Estimates, from a fitted model

For each compound: ML-estimated lattice component of the thermal conductivity [W m⁻¹ K⁻¹]; ML-estimated enthalpy of formation from the elements [eV/atom]
CeYS3: 2.18 -2.40
LaNiSb2: 2.51 -0.85
CuAs2: 2.28 -0.07
Ce2Al5In: 5.1 -0.50
Ba0.92Co4Sb11.69P0.35: 2.58 -0.25
LuO0.81Co0.19Sb: 2.69 -2.03
P21/c CrSRu: 5.8 -0.49
NbCoPb: 6.6 -0.04
Hf0.6075Ta0.2025CoSb: 3.34 -0.54
Na2HgGeTe4: 0.348 -0.50